Within ML-r2SCAN, the rhodium platinum germanide Rh2PtGe (space group I4/mmm, no. 139) is found to have a predicted band gap of 0.0 eV. S17Se13W9 (0 1 0) (space group P1, no. 1) (from the bulk band edges) was studied in ML-HSE06, where its ionisation energy equals 5.6 eV. Si on Al's site in Ba3Al2F12 (space group Pnnm) was studied in ML-DD-RSH-CAM (remark: further charges may be stable), where its (0/-) level relative to the valence band maximum equals 9.3 eV. Within ML-r2SCAN+rVV10, the (1 0 -1) facet of indium tin sulfide In2Sn2S5 (space group C2/m, no. 12) (from the bulk band edges) is found to have an ionisation energy of 4.9 eV. a film of cubic FeCo (110) on trigonal Ge2As2Te5 (0001) was studied in ML-r2SCAN+rVV10 with HSE06 band edges (remark: this method failed a lab check), where its electron injection barrier equals 0.0 eV. Ga2IrSn2TeZr3 (space group Amm2, no. 38) was studied in ML-r2SCAN, where its predicted band gap equals 0.0 eV. Within ML-r2SCAN+rVV10 with HSE06 band edges, a film of trigonal Ag2F (10-10) on orthorhombic AlGaN2 (100) [wurtzite (11-20)], lattice match 2 (remark: this method failed a lab check) is found to have an electron injection barrier of 2.9 eV. Within ML-r2SCAN with HSE06 band edges, a vacancy on the sodium sublattice (VNa) in Na3O4P (space group Pmn2_1, no. 31) (in the growth environment that most promotes this defect) (remark: further charges may be stable) is found to have a formation energy ΔE_f with the Fermi level at the center of the bandgap of -0.2 eV. The (0 0 1) facet of Ta-Cr-Pt compound TaCr3Pt12 (space group P4/mmm, no. 123) was studied in ML-r2SCAN, where its specific surface energy equals 2.1 J/m². Within ML-r2SCAN+rVV10, the (0 0 1) facet of bismuth indium oxide BiInO2 (space group P2_1/m, no. 11) is found to have a specific surface energy of 0.7 J/m². Within ML-r2SCAN+U, the lanthanum yttrium tantalum oxide La2YTa3O12 (space group C2/c, no. 15) is found to have a predicted band gap of 4.7 eV. Within ML-r2SCAN, the (1 1 0) facet of zirconium chromium nitride Zr3CrN6 (space group Cmc2_1, no. 36) (from the bulk band edges) is found to have an ionisation energy of 5.2 eV.